Learned estimates of DFT results for materials that may not exist (not simulated directly):

| crystal | space group | system | functional | CBM depth below vacuum [eV] |
|---|---|---|---|---|
| (312) orthorhombic CoMoSiO5 surface | #63 | from the bulk band edges | ML-r²SCAN+U | 4.45 |
| (10-14) trigonal InAl2F9 surface | #164 | from the bulk band edges | ML-HSE06 | 5.06 |
| (100) monoclinic LiTa3O8 surface | #14 | from the bulk band edges | ML-HSE06 | 4.68 |
| (010) orthorhombic CsSc2CuSe4 surface | #63 | from the bulk band edges | ML-HSE06 | 1.39 |